Learned estimates of DFT results for possibly hypothetical materials.

Crystal, Symmetry, Case, Theory, Remark, Result
rutile-structured ruthenium dioxide (101) covered by iron(110), -, -, ML-r²SCAN+rVV10, this method failed a lab check, work of separation 3.64 J/m²
TiAl₈C₇, #166, "neutral C monovacancy (V(C)), C-rich limit", ML-r2SCAN, -, formation energy 0.42 eV
NaMg₃Cu₂Ga₂, #156, -, ML-r2SCAN, -, shear modulus 33.5 GPa
Al, Fm-3m, dilute Mn solute, ML-r2SCAN, -, heat of solution from its element -0.61 eV
YGaS3, Cmc21, -, ML-HSE06, -, predicted band gap 3.02 eV
amorphous Fe₀.₈₁Ta₀.₁₁W₀.₀₈ alloy, -, -, ML-r2SCAN, a learned potential made the glass, density 10.31 g/cm³
amorphous Ge24Sb10S66, -, -, ML-r²SCAN+D3, a learned potential made the glass, predicted gap without tail states 2.33 eV
Ba4PN, P2/m, (001) surface, ML-r²SCAN+rVV10, -, work function 2.75 eV
HfGe/α-Ga₂O₃(0001) metal-semiconductor junction, -, -, ML-r²SCAN with HSE06 band edges, this method failed a lab check, electron barrier 0.17 eV
amorphous Hf55Sn31P14 oxide, -, -, ML-r²SCAN with HSE06's shift, a learned potential made the glass; this method failed a lab check, predicted Tauc gap 4.32 eV
Ni₂Cu₅Zn₅, #12, (001)-oriented surface, ML-r2SCAN, -, work function 4.45 eV
InGaP₂, #122, "(110)-oriented surface, from the bulk band edges", ML-HSE06, -, ionization potential 5.62 eV
SrCaCu₄P₄, #164, (0001)-oriented surface, ML-r2SCAN, -, work function 4.30 eV
rock salt-structured potassium chloride (001) covered by cobalt aluminide (110), -, -, ML-r²SCAN+rVV10, this method failed a lab check, work of separation 0.30 J/m²
silver aluminum selenide (101) (I4̄2d)/MgSe₂(100) (Pa3̄) stack, -, -, ML-r²SCAN+rVV10 with HSE06 band edges, -, valence offset (film less substrate) 0.03 eV
"a-SnAlOxNy (Sn:Al = 86:14, O:N = 82:18)", -, -, ML-r²SCAN with HSE06's shift, a learned potential made the glass; this method failed a lab check, predicted Tauc gap 2.29 eV
Cs₅AsP₄S₁₂, #84, (211)-oriented surface, ML-r²SCAN+rVV10, -, surface energy 0.25 J/m²
amorphous Sb38S46Si16, -, -, ML-r²SCAN+D3, a learned potential made the glass, formation energy -0.31 eV/atom
a-Cu₀.₆As₀.₂₁S₀.₁₉, -, -, ML-r²SCAN with HSE06's shift, a learned potential made the glass; this method failed a lab check, predicted Tauc gap 1.78 eV
molybdenum diselenide (0001) (P6₃/mmc) deposited on CaGa₂As₂(112̄0) (R3̄m), -, -, ML-r²SCAN+rVV10, this method failed a lab check, work of separation 0.39 J/m²
Mo₃Ga/In₂AsP(001) metal-semiconductor junction, -, -, ML-r2SCAN, -, interface energy 1.02 J/m²
amorphous Ag23Ga7Se70, -, -, ML-r²SCAN with HSE06's shift, a learned potential made the glass; this method failed a lab check, predicted Tauc gap 0.78 eV
Pb2HfF8, C2/m, -, ML-r²SCAN+rVV10, -, mean electron effective mass 1.16 electron masses
Ca₄CdSe₅, #82, "neutral Se monovacancy (V(Se)), Se-rich limit", ML-r²SCAN+rVV10, -, formation energy 3.73 eV
MgSiN2, I-42d, Si on N's site, ML-HSE06, further charges may be stable, transition level above valence band (0/-1) 3.17 eV
Na2ScCd4InSe8, R32, -, ML-GW (G0W0@HSE06), -, predicted band gap 2.39 eV
Cu₅Si₂Ta₂Te₁₀, #81, -, ML-r²SCAN+rVV10, -, formation energy -0.15 eV per atom
Hf2CdSb3, P-4m2, (001) surface, ML-r2SCAN, -, adsorption energy of H by r2SCAN -0.06 eV
Hf₂TiN, #71, (103)-oriented surface, an ML model of the study of adsorption in HSE06 (starting from r²SCAN+rVV10's structures), -, adsorption energy of CO by HSE06 -3.81 eV
MgSeTe (12.5% Te)/Al₀.₁₈₇₅Ga₀.₈₁₂₅As₀.₇₅Sb₀.₂₅ interface grown on GaAs(110), -, -, ML-HSE06 with spin–orbit coupling, this method failed a lab check, electron barrier from the first layer into the second -0.01 eV
CoIr₂Ga₃, #124, -, ML-r2SCAN, -, bulk modulus 219 GPa
Mn₆Al₅Si₆, #107, -, ML-r2SCAN, -, plasma frequency 1.58 eV